A fitted model's guesses for possibly hypothetical materials.

According to ML-r2SCAN+rVV10 shifted to the HSE06 gap, TlSb(PO$_4$)$_2$ [P$\bar{3}$] has a direct absorption at 589 nm of 0.0 per μm.
At the ML-r2SCAN+U shifted to the HSE06 gap level, Li$_{22}$Pa$_3$Cr$_3$Ni$_{12}$Te$_{18}$O$_{18}$ [P$\bar{1}$] shows a direct absorption at 589 nm of 18.0 per μm.
At the ML-r2SCAN+U shifted to the HSE06 gap level, Ca2LaMn2FeO9 [P-3c1] shows a direct absorption at 589 nm of 0.0 per μm.
According to ML-r2SCAN+rVV10 shifted to the HSE06 gap, Ca$_7$SeCl$_{12}$ [R$\bar{3}$c] has a direct absorption at 589 nm of 0.0 per μm.
At the ML-r2SCAN+rVV10 shifted to the HSE06 gap level, (CH$_4$)$_2$Cu$_3$(IO$_3$F)$_4$ [P2$_1$/c] shows a direct absorption at 589 nm of 0.0 per μm.
At the ML-r2SCAN+rVV10 shifted to the HSE06 gap level, RbLiCdBr4 [P-1] shows a direct absorption at 589 nm of 0.0 per μm.
At the ML-r2SCAN shifted to the HSE06 gap level, K3La(BO3)2 [Pnnm] shows a direct absorption at 589 nm of 0.0 per μm.
According to ML-r2SCAN shifted to the HSE06 gap, SrMnO$_2$ [I$\bar{4}$2d] has a direct absorption at 589 nm of 0.0 per μm.
At the ML-r2SCAN+U shifted to the HSE06 gap level, TaSb$_3$(PO$_4$)$_4$ [Pm] shows a direct absorption at 589 nm of 0.0 per μm.
According to ML-r2SCAN shifted to the HSE06 gap, SrTlTeF [P4/nmm] has a direct absorption at 589 nm of 0.8 per μm.
According to ML-r2SCAN+rVV10 shifted to the HSE06 gap, C$_{12}$H$_{12}$EuKO$_{12}$ [C222$_1$] has a direct absorption at 589 nm of 0.0 per μm.
At the ML-r2SCAN+rVV10 shifted to the HSE06 gap level, GeF$_4$ [P2$_1$/c] shows a direct absorption at 589 nm of 0.0 per μm.
According to ML-r2SCAN shifted to the HSE06 gap, Fr$_3$TiOF$_5$ [P1] has a direct absorption at 589 nm of 0.0 per μm.
At the ML-r2SCAN+rVV10 shifted to the HSE06 gap level, Sr$_3$Al$_2$Ga$_4$Se$_{12}$ [Cm] shows a direct absorption at 589 nm of 0.0 per μm.
At the ML-r2SCAN shifted to the HSE06 gap + spin-orbit coupling level, La$_3$BS$_6$ [Cmc2$_1$] shows a direct absorption at 589 nm of 0.0 per μm.
At the ML-r2SCAN shifted to the HSE06 gap level, Ag2BePtSe4 [I-4] shows a direct absorption at 589 nm of 37.9 per μm.
At the ML-r2SCAN shifted to the HSE06 gap level, Ca$_2$Nb$_2$O$_7$ [C2/m] shows a direct absorption at 589 nm of 0.0 per μm.
According to ML-r2SCAN shifted to the HSE06 gap, Ca$_2$Ge$_3$O$_8$ [C2/m] has a direct absorption at 589 nm of 0.0 per μm.
At the ML-r2SCAN+rVV10 shifted to the HSE06 gap level, N$_{11}$H$_{21}$FeO$_6$ [Fmm2] shows a direct absorption at 589 nm of 0.0 per μm.
According to ML-r2SCAN+rVV10 shifted to the HSE06 gap, C27Li33N3O5 [P1] has a direct absorption at 589 nm of 0.1 per μm.
According to ML-r2SCAN shifted to the HSE06 gap, KAsO$_2$ [Pbcm] has a direct absorption at 589 nm of 0.0 per μm.
According to ML-r2SCAN+U shifted to the HSE06 gap, BaCrMo$_2$F$_{12}$ [P1] has a direct absorption at 589 nm of 0.0 per μm.
According to ML-r2SCAN+rVV10 shifted to the HSE06 gap, SnCaPI [R3m] has a direct absorption at 589 nm of 1.9 per μm.
According to ML-r2SCAN+U shifted to the HSE06 gap, Ag$_2$CoF$_4$ [P2$_1$/c] has a direct absorption at 589 nm of 0.0 per μm.